Machine-learning estimates, not calculations

Crystal; Symmetry; System; Functional; Remark; Result
La2O3; -; Se on interstitial sites with charge -2, hexagonal; estimated r2SCAN; -; migration barrier 0.97 eV
diamond cubic Si; Fd-3m; first-neighbour pair formed by a single Cu interstitial and Y occupying one Si site; ML-estimated HSE06; -; binding energy of the complex formed via Y_Si(+1) + Cu_i(+1) → Y_Si–Cu_i(+2) 0.46 eV
polar orthorhombic HfO2; -; Y in place of one Hf atom paired with an extra, interstitial Mn atom; ML-predicted HSE06; -; energy lowering upon pairing, Y_Hf(-1) + Mn_i(+5) → Y_Hf–Mn_i(+4) 1.09 eV
3C-SiC; -; Si vacancy beside a Cl_C substitution; ML-predicted HSE06; -; defect-pair binding energy for Cl_C(+3) + v_Si(-1) → Cl_C–v_Si(+2) 4.39 eV
anatase TiO2; -; Si_O-Si_Ti pair; ML-estimated HSE06; -; binding energy (positive if they attract) (Si_O(0) + Si_Ti(0) → Si_O–Si_Ti(0)) 1.12 eV
β-Ga2O3; C2/m; nearest-neighbor pair of Se at an O site and Mg substituting for Ga; surrogate HSE06; shallow levels aren't counted; ε(+1/-1) above the valence band maximum 1.97 eV
zinc-blende GaP; F-43m; B_Ga-Te_P pair; ML-HSE06; -; equilibrium binding energy at the valence band's top 0.24 eV
fluorite CaF2; -; Sc on Ca's site next to W on Ca's site; surrogate HSE06; shallow levels aren't counted; transition level above valence band (-2/-3) 9.32 eV
wurtzite ZnO; -; C on O's site next to interstitial Mn; ML-estimated HSE06; -; binding energy (attraction positive) for C_O(0) + Mn_i(+1) → C_O–Mn_i(+1) 1.98 eV
baddeleyite (ZrO2); -; Zn_Zr-H_i complex; ML-HSE06; shallow levels aren't counted; transition level for +1/-1 relative to the VBM 0.98 eV
crystalline InGaZnO4, with Ga and Zn ordered in rows; -; titanium substituting for indium beside silicon in place of one oxygen atom; estimated HSE06; -; binding energy of the complex formed via Si_O(+4) + Ti_In(+1) → Si_O–Ti_In(+5) -0.82 eV
α-Al2O3; -; Zn substituting for Al directly beside F at an interstitial site; estimated HSE06; -; Fermi-level-dependent binding energy at the valence band's top 0.09 eV
Ge-I; -; interstitial Ni beside an As atom occupying a Ge site; surrogate HSE06; -; energy gain upon As_Ge(+1) + Ni_i(0) → As_Ge–Ni_i(+1) -0.01 eV
zinc-blende GaAs; -; 1NN complex of the H_i defect with F on the As sublattice; surrogate HSE06; -; complex binding energy for total charge +1 1.96 eV
zinc-blende AlAs; -; La(Al) diffusing via V(Al) in the -3 charge state; surrogate r2SCAN; -; rate-limiting migration barrier 2.39 eV
wurtzite BeO; -; vacancy on the oxygen site beside a niobium atom occupying a beryllium site; ML-predicted HSE06; shallow levels aren't counted; transition level above valence band (+5/+4) 1.3 eV
rhombohedral LaAlO3; -; Na at a site normally held by Al and an interstitial N atom side by side; surrogate HSE06; -; fixed-charge binding energy (q = +3) 1.35 eV
bulk 2H-MoS2; -; nearest-neighbor pair of an extra, interstitial oxygen atom and a vacancy on the molybdenum site; ML-predicted HSE06; -; binding energy (positive if they attract) (v_Mo(0) + O_i(0) → v_Mo–O_i(0)) 1.03 eV
hafnon, HfSiO4; -; K on Si's site next to Re on Hf's site; ML-HSE06; -; defect-pair binding energy for K_Si(+1) + Re_Hf(+3) → K_Si–Re_Hf(+4) -0.47 eV
rutile GeO2; -; 1NN complex of Ga on the Ge sublattice with one Be atom in place of a host Ge atom; estimated HSE06; -; pair binding energy for a Fermi level at the valence band's top 0.81 eV
zinc-blende ZnTe; -; W on Zn's site next to interstitial C; surrogate HSE06; shallow levels aren't counted; CBM-referenced depth of ε(+2/+1) 1.93 eV
zinc-blende ZnSe; -; O_Se substitutional defect adjacent to an extra Fe atom between lattice sites; surrogate HSE06; -; binding energy (positive if they attract) (O_Se(0) + Fe_i(0) → O_Se–Fe_i(0)) 0.27 eV
bixbyite Y2O3; -; interstitial P atoms carrying total charge +5; surrogate r2SCAN; -; migration enthalpy 2.98 eV
α-quartz SiO2; -; Ga on O's site next to Mg on Si's site; estimated HSE06; -; complex binding energy for total charge -2 0.76 eV